Estimated by a model fitted to DFT

Calculations on the nearest-neighbour pair of Sc substituting for Hf and Re occupying one Hf site in HfO2 in Pca21 with ML-HSE06 (remark: shallow levels aren't counted) yield a E(-5/-6) − E_VBM of 5.77 eV.